Estimates from a network trained on simulations (not simulated directly)

[ML-r2SCAN+rVV10 with HSE06 band edges] RbYS2 (R-3m), Br_S (remark: further charges may be stable): transition level above valence band (+1/0) = 3.2 eV
[ML-r2SCAN meta-GGA] MgZrSi2O7 (C2): electron effective mass = 4 electron masses